Estimates, from a fitted model

Columns: ML-estimated incompressibility [GPa]; ML-estimated volume per atom [Å^3]; ML-estimated formation enthalpy [eV/atom]
SrZrNi: 46.7 25.7 -0.17
Ca1.12Mg0.987Fe0.01Mn0.002Sn2O5.881: 158 11.80 -2.52
Co4Ge3: 166 12.71 -0.20
orthorhombic Al0.36Fe0.64O2H (Pmn2_1): 165 8.18 -1.84
HfZrSnC: 158 17.24 -0.87
HoSnAu2: 104 20.7 -0.72
hexagonal Fe2LaP3O12 (P6_3/m): 84 12.37 -2.58
CaCoSi2Te6: 33.0 28.6 -0.51